Machine-learning estimates, not calculations

Calculations on the TaN(100) [Fm-3m]/YB4(001) [P4/mbm] interface with surrogate r2SCAN+rVV10 yield an ideal work of separation (W_sep) of 2.98 J m⁻². Calculations on the ZrB2(10-11) [P6/mmm]/Co2Al9(001) [P2_1/c] interface with surrogate r2SCAN+rVV10 yield an ideal work of separation (W_sep) of 3.43 J m⁻². With surrogate r2SCAN+rVV10, we obtain for the ZnCN2(100) [I-42d]/RbHoO2(0001) [R-3m] interface an ideal work of separation (W_sep) of 0.54 J m⁻². With surrogate r2SCAN+rVV10, we obtain for I4/mmm WSi2(001) on R-3m As(0001) an ideal work of separation (W_sep) of 1.09 J m⁻². With surrogate r2SCAN+rVV10, we obtain for the Ti5Si3(10-11) [P6_3/mcm]/Cu3NbS4(110) [P-43m] interface (remark: this method failed a lab check: work of separation) an ideal work of separation (W_sep) of 2.17 J m⁻². With surrogate r2SCAN+rVV10, we obtain for the CoSi2(111) [Fm-3m]/TiRu(111) [Pm-3m] interface an ideal work of separation (W_sep) of 4.17 J m⁻². With surrogate r2SCAN+rVV10, we obtain for the Hf3Ge(110) [P4_2/n]/Ti6Ge5(010) [Ibam] interface an ideal work of separation (W_sep) of 3.98 J m⁻². With surrogate r2SCAN+rVV10, we obtain for Cmce Ga(100) on P63/mmc TaS2(0001) an ideal work of separation (W_sep) of 0.85 J m⁻². Calculations on the Zr5Al3C(10-10) [P6_3/mcm]/CuAu3(110) [Pm-3m] interface with surrogate r2SCAN+rVV10 yield an ideal work of separation (W_sep) of 3.51 J m⁻². Calculations on P6/mmm TaB2(0001) on R-3m B6P(01-12) with surrogate r2SCAN+rVV10 (remark: this method failed a lab check: work of separation) yield an ideal work of separation (W_sep) of 4.85 J m⁻². With surrogate r2SCAN+rVV10, we obtain for the TaN(11-20) [P-62m]/Pd(110) [Fm-3m] interface an ideal work of separation (W_sep) of 2.43 J m⁻². With surrogate r2SCAN+rVV10, we obtain for the NbN(10-10) [P-6m2]/SnNb2O6(100) [C2/c] interface (remark: this method failed a lab check: work of separation) an ideal work of separation (W_sep) of 0.37 J m⁻². Calculations on Pnma Bi2S3(100) on Pm-3m PbTiO3(100) with surrogate r2SCAN+rVV10 yield an ideal work of separation (W_sep) of 0.51 J m⁻². With surrogate r2SCAN+rVV10, we obtain for P4/mmm NbIr(110) on F-43m GaSb(100) (remark: this method failed a lab check: work of separation) an ideal work of separation (W_sep) of 2.9 J m⁻². With surrogate r2SCAN+rVV10, we obtain for the OsAl2(101) [I4/mmm]/CrN(100) [Fm-3m] interface an ideal work of separation (W_sep) of 2.47 J m⁻². With surrogate r2SCAN+rVV10, we obtain for the VB(010) [Cmcm]/VTc(111) [Pm-3m] interface an ideal work of separation (W_sep) of 5.14 J m⁻². With surrogate r2SCAN+rVV10, we obtain for the Ag(100) [Fm-3m]/CaZn2As2(10-11) [P-3m1] interface (remark: this method failed a lab check: work of separation) an ideal work of separation (W_sep) of 1.02 J m⁻². Calculations on the ZnGeP2(110) [I-42d]/MoO3(100) [Pnma] interface with surrogate r2SCAN+rVV10 yield an ideal work of separation (W_sep) of 0.47 J m⁻². With surrogate r2SCAN+rVV10, we obtain for C2/m MgV2O6(10-1) on P42/nmc HfO2(001) an ideal work of separation (W_sep) of 1.11 J m⁻². With surrogate r2SCAN+rVV10, we obtain for the SrHg(110) [Pm-3m]/CdS(110) [F-43m] interface (remark: this method failed a lab check: work of separation) an ideal work of separation (W_sep) of 1.48 J m⁻². Calculations on the YSi2(10-10) [P6/mmm]/YB2(10-10) [P6/mmm] interface with surrogate r2SCAN+rVV10 yield an ideal work of separation (W_sep) of 3.38 J m⁻². Calculations on the Ti2AlN(0001) [P6_3/mmc]/Cr3C(010) [Pnma] interface with surrogate r2SCAN+rVV10 yield an ideal work of separation (W_sep) of 5.87 J m⁻². With surrogate r2SCAN+rVV10, we obtain for the Bi2Se3(0001) [R-3m]/ThS2(001) [Pnma] interface an ideal work of separation (W_sep) of 0.53 J m⁻². Calculations on Fm-3m Co2MnGa(110) on Fm-3m ThO2(111) with surrogate r2SCAN+rVV10 (remark: this method failed a lab check: work of separation) yield an ideal work of separation (W_sep) of 1.18 J m⁻².